compound; space group; method; remark; highest-frequency Γ mode without LO–TO splitting [cm⁻¹]
Ca2ZrSnSi2O10; Pna21; ML-HSE06 hybrid DFT; without LO-TO splitting; 1034
Li2Ti10H10; P6422; ML-r2SCAN meta-GGA; without LO-TO splitting; 1217
NaFeSn3O6; C222; ML-r2SCAN meta-GGA; without LO-TO splitting; 640
CsHf4S8; R-3m; ML-r2SCAN+rVV10; without LO-TO splitting; 347
Sr2AlZnSnS6; P-1; ML-r2SCAN meta-GGA; without LO-TO splitting; 446
CuSnGePdSe4; P-1; ML-r2SCAN meta-GGA; without LO-TO splitting; 255
Ti2CrSbO7; Imma; ML-r2SCAN+U; without LO-TO splitting; 751
Mn9Si4Se8; P-1; ML-r2SCAN meta-GGA; without LO-TO splitting; 430
Sr2Hf2TeSe4S4; Pbam; ML-r2SCAN+rVV10; without LO-TO splitting; 352
ordered Zn0.75Mg0.25S; R3m; ML-r2SCAN meta-GGA; without LO-TO splitting; 388
Ba2Ca2SnGeO8; Pbca; ML-r2SCAN meta-GGA; without LO-TO splitting; 802
SrCaIr2Pd2S12; P-1; ML-r2SCAN meta-GGA; without LO-TO splitting; 493
lanthanum orthotantalate; I41/a; ML-r2SCAN meta-GGA; without LO-TO splitting; 824
Fr3Pa2F14; C222; ML-r2SCAN meta-GGA; without LO-TO splitting; 548
Mg2CdWO6; R3; ML-r2SCAN meta-GGA; without LO-TO splitting; 816
lead(II) metasilicate; I4/m; ML-r2SCAN meta-GGA; without LO-TO splitting; 1034
Ag2ZnBe3Al2Te8; P-4; ML-r2SCAN+rVV10; without LO-TO splitting; 459
barium holmium niobate; I4/m; ML-r2SCAN meta-GGA; without LO-TO splitting; 805
TbY2TiNb2B12; P-43m; ML-r2SCAN meta-GGA; without LO-TO splitting; 808
LaLu3Tl2Te3O4; C2/c; ML-PBEsol+U; without LO-TO splitting; 537
BiCrGeO5; P-1; ML-r2SCAN+U; without LO-TO splitting; 811
Ac3Y2BiTe9; C2/c; ML-r2SCANh; without LO-TO splitting; 165
Cu2H18C10Br3N5; Fdd2; ML-r2SCAN+U+rVV10; without LO-TO splitting; 3437
sodium calcium orthophosphate; P31c; ML-r2SCAN meta-GGA; without LO-TO splitting; 1118
SmAsO4; P21/c; ML-r2SCAN meta-GGA; without LO-TO splitting; 903
zinc dinitrate; Pa-3; ML-r2SCAN meta-GGA; without LO-TO splitting; 1481
Ba6IrSb2; P21/c; ML-r2SCAN meta-GGA; without LO-TO splitting; 134
TlCr3Ag2O6; P1; ML-r2SCAN meta-GGA; without LO-TO splitting; 643
CuScF5; C2/c; ML-r2SCAN meta-GGA; without LO-TO splitting; 599
Ba3BiHf2O9; R-3; ML-r2SCAN+U; without LO-TO splitting; 754
CaGa; Pm-3m; ML-r2SCAN meta-GGA; without LO-TO splitting; 181
KNaCeF6; P-3; ML-r2SCAN meta-GGA; without LO-TO splitting; 466